These calculated values have been blurred a little, so none is exact

monoclinic HfO2, La replacing a Hf atom by approximate HSE06 -> transition level above valence band (0/-1) 0.41 eV
3C-SiC, B_Si-V_Si pair by approximate HSE06 (remark: B_Si–v_Si can rearrange into a lower defect) -> -1/-2 thermodynamic level (from VBM) 1.65 eV
HfZrO4 in Pc, Y_Hf substitutional defect as a nearest neighbour of a single C atom replacing O, an ordered alloy by approximate HSE06 (remark: the host may rearrange around C_O–Y_Hf(+5); C_O–Y_Hf(+5) may not be converged; the host may rearrange around C_O–Y_Hf(+3)) -> transition level above valence band (+5/+3) 1.99 eV
wurtzite GaN, nearest-neighbour pair of Fe on the Ga sublattice and the F interstitial by approximate HSE06 (remark: Fe_Ga–F_i(+1) can rearrange into a lower defect; Fe_Ga–F_i can rearrange into a lower defect) -> +1/0 level, VBM-referenced -0.13 eV
rutile SnO2 in P42/mnm, Ta_Sn substitution next to substitutional zinc on the tin sublattice by approximate HSE06 -> ε(+1/0) − E_V 0.76 eV
wurtzite AlN, one Ti atom in place of a host Al atom next to Hf occupying one Al site by approximate HSE06 -> 0/-1 charge-state transition energy above the VBM 4.75 eV
SiGe, ordered as zinc blende (the real alloy is random), nearest-neighbour pair of P substituting for Ge and substitutional Sb on the Si site by approximate HSE06 -> transition level above valence band (+1/0) 0.02 eV
zinc-blende GaAs, As vacancy immediately neighbouring a vacancy on the Ga sublattice by approximate HSE06 -> 0/-2 level relative to the VBM 1.36 eV